Learned estimates of DFT results for known or invented materials.

| compound | symmetry | method | energy difference from the first conduction band to the next with the same spin [eV] |
|---|---|---|---|
| Tl3Y3NpSe8 | No. 166 | ML-r2SCAN+rVV10 | 0.0 |